Machine-learning estimates for real and hypothetical materials (not first-principles results).

formula, symmetry, theory, shear modulus [GPa]
monoclinic K2Cu3Ni2F15, No. 4, ML-r2SCAN+U, 28.3
cubic ZnAgSnPdPt9, No. 216, ML-r2SCAN, 64